# Surrogate-model predictions for real and hypothetical materials (not first-principles results)

LaB6 on CdZnTe2(001)
functional: ML-r²SCAN with HSE06 band edges
remark: this method failed a lab check
electron barrier: 0.5 eV

α-FeSi$_2$ on top of cadmium telluride (001)
functional: ML-r²SCAN with HSE06 band edges
remark: this method failed a lab check
electron barrier: 0.5 eV

Au$_2$Ga on top of aluminum nitride (000$\bar{1}$)
functional: ML-r²SCAN with HSE06 band edges
remark: this method failed a lab check
electron barrier: 3.0 eV

LaSn3 on AlGaN2(0001)
functional: ML-r²SCAN with HSE06 band edges
remark: this method failed a lab check
electron barrier: 1.6 eV

vanadium nitride on top of zinc oxide (0001)
functional: ML-r²SCAN with HSE06 band edges
remark: this method failed a lab check
electron barrier: -0.3 eV

YIr$_2$ on top of aluminum phosphide (001)
functional: ML-r²SCAN with HSE06 band edges
remark: this method failed a lab check
electron barrier: 0.5 eV

vanadium tetraphosphide on top of H-terminated diamond(001)
functional: ML-r²SCAN with HSE06 band edges
remark: this method failed a lab check
electron barrier: 4.9 eV

Pd$_2$As on top of c-BN(110)
functional: ML-r²SCAN with HSE06 band edges
remark: this method failed a lab check
electron barrier: 2.8 eV

tungsten diphosphide on top of germanium(001)
functional: ML-r²SCAN with HSE06 band edges
remark: this method failed a lab check
electron barrier: 0.6 eV

Cu3Se2 on AlGaAs2(110)
functional: ML-r²SCAN with HSE06 band edges
remark: this method failed a lab check
electron barrier: 1.1 eV

LaCu$_2$ on top of InAlAs$_2$(110)
functional: ML-r²SCAN with HSE06 band edges
remark: this method failed a lab check
electron barrier: 0.3 eV

trimolybdenum silicide on top of H-terminated diamond(001)
functional: ML-r²SCAN with HSE06 band edges
remark: this method failed a lab check
electron barrier: 4.9 eV

ErZn$_{12}$ on top of 4H-SiC(000$\bar{1}$)
functional: ML-r²SCAN with HSE06 band edges
remark: this method failed a lab check; 4f levels left out
electron barrier: 2.6 eV

PdSn on top of silicon(111), with Te segregated at the interface
functional: ML-r²SCAN with HSE06 band edges
remark: this method failed a lab check
electron barrier: 0.4 eV

platinum ditelluride on top of indium arsenide (110)
functional: ML-r²SCAN with HSE06 band edges
remark: this method failed a lab check
electron barrier: -0.3 eV

scandium antimonide on top of indium phosphide (110)
functional: ML-r²SCAN with HSE06 band edges
remark: this method failed a lab check
electron barrier: 0.2 eV

PtGa$_2$ on top of 6H-SiC(000$\bar{1}$)
functional: ML-r²SCAN with HSE06 band edges
remark: this method failed a lab check
electron barrier: 1.2 eV

PdCu on top of boron phosphide (001)
functional: ML-r²SCAN with HSE06 band edges
remark: this method failed a lab check
electron barrier: 1.3 eV

Sc2Sb on AlGaN2(000-1)
functional: ML-r²SCAN with HSE06 band edges
remark: this method failed a lab check
electron barrier: 1.3 eV

Sr5Ge3 on ZnO(10-10)
functional: ML-r²SCAN with HSE06 band edges
remark: this method failed a lab check
electron barrier: -0.2 eV

TiIr on top of gallium antimonide (001)
functional: ML-r²SCAN with HSE06 band edges
remark: this method failed a lab check
electron barrier: 0.3 eV

titanium monoantimonide on top of beryllium telluride (110)
functional: ML-r²SCAN with HSE06 band edges
remark: this method failed a lab check
electron barrier: 1.6 eV

Sc5Si3 on 3C-SiC(001)
functional: ML-r²SCAN with HSE06 band edges
remark: this method failed a lab check
electron barrier: 0.3 eV

Mo8P5 on GaN(000-1)
functional: ML-r²SCAN with HSE06 band edges
remark: this method failed a lab check
electron barrier: 0.6 eV